crystal; space group; system; method; remark; result
HgBeSe2; I-42d; bismuth on the selenium site, growth conditions most conducive to defect formation; ML-r2SCAN with HSE06 band edges; further charges may be stable; defect formation enthalpy with the Fermi energy at midgap 2.0 eV
C2ZnSiTe3S; Cm; carbon-on-zinc antisite; an ML model of the study of a defect (r2SCAN, against HSE06's band edges); further charges may be stable; defect formation energy (DFE) with EF at the center of the band gap, under defect-favoring growth conditions 2.6 eV
Ba5SrO6; C2/m; nickel on the strontium site, growth conditions most conducive to defect formation; ML-r2SCAN with HSE06 band edges; further charges may be stable; defect formation enthalpy with the Fermi energy at midgap 1.7 eV
Y6CrO12; R-3; interstitial chromium, growth conditions most conducive to defect formation; ML-r2SCAN with HSE06 band edges; further charges may be stable; defect formation enthalpy with the Fermi energy at midgap -0.4 eV
CaZnSe2; I-42d; zinc-on-selenium antisite, growth conditions most conducive to defect formation; ML-r2SCAN+rVV10 with HSE06 band edges; further charges may be stable; defect formation enthalpy with the Fermi energy at midgap 2.5 eV
FeCu14B14Te7S23; C2; fluorine on the sulfur site, growth conditions most conducive to defect formation; ML-r2SCAN+rVV10 with HSE06 band edges; further charges may be stable; defect formation enthalpy with the Fermi energy at midgap 1.6 eV
germania; P42/mnm; sulfur on the oxygen site, growth conditions most conducive to defect formation; ML-r2SCAN with HSE06 band edges; further charges may be stable; defect formation enthalpy with the Fermi energy at midgap 3.9 eV
PtAs2; Pa-3; C on As's site, in the growth that favours it most; ML-r2SCAN with HSE06 band edges; further charges may be stable; defect formation enthalpy with the Fermi energy at midgap 3.5 eV